According to ML-r2SCAN+rVV10 shifted to the HSE06 gap, Ag2NpBr6 (space group P-31m, No. 162) has a predicted absorption threshold measured from the band-gap energy of 0.125 eV.

According to ML-r²SCAN, Mn2Sn3Se4S (space group P-42m) has a lowest plasmon excitation energy of 14.8 eV.

According to ML-r²SCAN, Ni2AlTi2N5 (space group Pm, No. 6) has a maximum local moment m_max of 1.23 Bohr magnetons.

At the ML-HSE06 + SOC level, the MgSSe (87.5% Se)–In0.25Al0.75As0.3125P0.6875 heterointerface, pseudomorphic on CdS0.4375Se0.5625(110) shows a predicted energy gap of MgS0.125Se0.875 of 3.31 eV.

According to ML-r²SCAN, La3Rh3Si (space group C2/m) has an imaginary part of the relative permittivity at 633 nm of 21.5.

According to ML-r²SCAN, HfMgSc2Zn3Au7 (space group R-3m, No. 166) has an average interband contribution to Im(ε) in the 800–2500 nm range of 41.4.

At the ML-r2SCAN shifted to the HSE06 gap level, La2O(VO4) (space group P-1, No. 2) shows a limiting efficiency of a 0.5-micrometre-thick solar cell based on the direct absorption spectrum of 7.1 %.

According to ML-r²SCAN, La11Y5O24 (space group C2, No. 5) has an elastic constant C44 of 51.6 GPa.

According to ML-r²SCAN, Ca3PtGa3Sn2 (space group Pmm2, No. 25) has an A_U of 0.35.

At the ML-r2SCAN shifted to the HSE06 gap level, Ba10Ta2Zn2O17 (space group Cc, No. 9) shows an optical constant n at 589 nm of 2.01.

According to ML-r²SCAN, NiPtTaO6 (space group P-3) has an elastic constant C13 of 115 GPa.

At the ML-r²SCAN level, Sc2PbGeAs4 (space group I-4) shows a V/N of 25.0 Å^3/atom.

According to ML-r²SCAN, LuRh3B (space group Pm-3m) has a reflectance at 650 nm of 53.1 %.

According to ML-r2SCAN with HSE06 band edges, magnesium incorporated on the copper sublattice in CuSi2P3 (space group Cc, No. 9) (under the most favorable growth conditions for the defect) (remark: further charges may be stable) has a defect formation energy of the 0 charge state for E_F at the valence band edge of 1.15 eV.

According to ML-r2SCAN+rVV10, Gd2CdS4 (space group Fd-3m, No. 227) has an energy separation between the two highest valence bands of 0.000 eV.

According to ML-r²SCAN, KSc6Zr2N9 (space group P-3m1, No. 164) has an average LO phonon energy of 75.7 meV.